C2/m Y2Si2O7(110) on I4/mmm Bi2O2Se(103) by ML-r2SCAN+rVV10 with HSE06 band edges => valence offset (film less substrate) -2.30 eV
TlNb3O8 in Pmmn by ML-r2SCANh => static dielectric constant 28.5